# Estimates from a network trained on simulations for real and hypothetical materials (not calculations)

| Formula | Symmetry | Functional | Result |
|---|---|---|---|
| Gd5Nb2O12 | C2/m | ML-r2SCAN and HSE06 | wavenumber ν̃ of the most intense IR line 286 cm-1 |
| Na3OI | R3 | ML-DFT-r2SCAN | polaronic binding energy of a hole 278 meV |